# Properties predicted by machine learning for known or invented materials (not simulated directly)

β-AlGaO3/β-(AlxGa1−x)2O3 (x = 0.375) interface grown on β-AlGaO3(−201)
functional: an ML model of a dielectric-dependent hybrid + SOC
remark: this method failed a lab check
VBO (β-AlGaO3 − β-Al0.75Ga1.25O3): -0.1 eV

β-AlxIn1−xGaO3 (x = 0.75)/β-Al1.5In0.25Ga0.25O3 interface grown on β-Al0.75Ga1.25O3(001)
functional: an ML model of a dielectric-dependent hybrid + SOC
remark: this method failed a lab check
VBO (β-Al0.75In0.25GaO3 − β-Al1.5In0.25Ga0.25O3): 0.3 eV

BiInO3/LaLuO3 interface grown on SrTiO3(001)
functional: an ML model of a dielectric-dependent hybrid + SOC
remark: this method failed a lab check
VBO (BiInO3 − LaLuO3): 0.4 eV

β-AlInxGa1−xO3 (x = 0.25)/β-AlGaO3 interface grown on β-Al0.5In0.25Ga1.25O3(001)
functional: an ML model of a dielectric-dependent hybrid + SOC
remark: this method failed a lab check
VBO (β-AlIn0.25Ga0.75O3 − β-AlGaO3): 0.0 eV

β-Al1.5In0.25Ga0.25O3/β-Al1.25In0.25Ga0.5O3 on β-Al0.25Ga1.75O3(010)
functional: an ML model of a dielectric-dependent hybrid + SOC
remark: this method failed a lab check
VBO (β-Al1.5In0.25Ga0.25O3 − β-Al1.25In0.25Ga0.5O3): -0.1 eV

β-Al1.5In0.25Ga0.25O3/β-Al0.5In0.5GaO3 on β-Al0.25Ga1.75O3(010)
functional: an ML model of a dielectric-dependent hybrid + SOC
remark: this method failed a lab check
VBO (β-Al1.5In0.25Ga0.25O3 − β-Al0.5In0.5GaO3): -0.4 eV

LaAlxSc1−xO3 (x = 0.25)/KTaxNb1−xO3 (x = 0.25) interface grown on CaSnO3(001)
functional: an ML model of a dielectric-dependent hybrid + SOC
remark: this method failed a lab check
VBO (LaAl0.25Sc0.75O3 − KTa0.25Nb0.75O3): 0.0 eV

KTaxSb1−xO3 (x = 0.25)/SrTiO3 interface grown on K0.5Na0.5TaO3(001)
functional: an ML model of a dielectric-dependent hybrid + SOC
remark: this method failed a lab check
VBO (KTa0.25Sb0.75O3 − SrTiO3): -0.9 eV

BiScO3/SrSnO3 interface grown on KTaO3(001)
functional: an ML model of a dielectric-dependent hybrid + SOC
remark: this method failed a lab check
VBO (BiScO3 − SrSnO3): 1.5 eV

BaxPb1−xZrO3 (x = 0.5)/SrxPb1−xSnO3 (x = 0.5) interface grown on NdScO3(001)
functional: an ML model of a dielectric-dependent hybrid + SOC
remark: this method failed a lab check
VBO (Ba0.5Pb0.5ZrO3 − Sr0.5Pb0.5SnO3): 0.2 eV

β-Al0.75In0.25GaO3/β-Al1.25In0.25Ga0.5O3 on β-Al1.5Ga0.5O3(010)
functional: an ML model of a dielectric-dependent hybrid + SOC
remark: this method failed a lab check
VBO (β-Al0.75In0.25GaO3 − β-Al1.25In0.25Ga0.5O3): 0.2 eV

SrSnO3/BaxPb1−xHfO3 (x = 0.5) interface grown on KTaO3(001)
functional: an ML model of a dielectric-dependent hybrid + SOC
remark: this method failed a lab check
VBO (SrSnO3 − Ba0.5Pb0.5HfO3): -1.2 eV